Approximate values from a learned model for materials that may not exist (not calculations).

When hexagonal Al28NiPtZn2 [P-6m2, No. 187] is calculated with ML-r2SCAN meta-GGA, the plasma frequency ω_p is 6.18 eV.

When Ti6Zn7IrAu [P4/mmm] is calculated with ML-r2SCAN meta-GGA, the plasma frequency ω_p is 2.77 eV.

When a (110) slab of tetragonal AsCuPbTi [P4/nmm, No. 129] is calculated with ML-r2SCAN meta-GGA, the work function φ is 4.18 eV.

When amorphous Cr58Al42 oxynitride with 60% N is calculated with ML-r2SCAN+rVV10 (remark: a learned potential made the glass), the ΔE_form is -1.56 eV/atom.